# Predictions of a model fitted to DFT

Mg5Pd2Ag (space group Pbam), (010) surface | ML-r²SCAN | workfunction 3.8 eV
Ir1 Rh1 Se8 Zn6 (100) surface (space group P-4m2) | ML-r²SCAN | workfunction 5.0 eV
Ca1 Ga2 Ni3 (30-31) surface (space group P6/mmm) | ML-r²SCAN | workfunction 3.9 eV
Ni2Ga (space group Pnma), (111) surface | ML-r²SCAN | workfunction 4.7 eV
SrCu (space group Pnma), (001) surface | ML-r²SCAN | workfunction 2.5 eV
IrAlGe (space group F-43m), (100) surface | ML-GGA-PBEsol | workfunction 4.5 eV
FeCoNi18Pt4 (space group I4/mmm), (213) surface | ML-r²SCAN | workfunction 4.8 eV
Ba1 Co3 Pt2 (11-21) surface (space group P6/mmm) | ML-r²SCAN | workfunction 3.3 eV
Al1 C1 Mo1 Y1 (311) surface (space group C2/m) | ML-r²SCAN | workfunction 3.7 eV
Ag1 Au3 Zn3 (11-20) surface (space group R-3) | ML-r²SCAN | workfunction 4.5 eV
Bi4 Mn1 Pt1 (012) surface (space group P21212) | ML-r2SCAN+rVV10 | workfunction 4.3 eV
Cu1 Nb2 Rh10 S1 Se2 (001) surface (space group P4/mmm) | ML-r2SCAN+rVV10 | workfunction 5.0 eV
ZrSn2 (space group Cmcm), (001) surface | ML-GGA-PBEsol | workfunction 4.3 eV
Na1 Nb6 Te8 (0001) surface (space group P-3) | ML-r²SCAN | workfunction 3.3 eV
TiIrB2 (space group Fm-3m), (100) surface | ML-r²SCAN | workfunction 4.6 eV
Nb3 Re4 Zr1 (110) surface (space group Im-3m) | ML-r²SCAN | workfunction 4.5 eV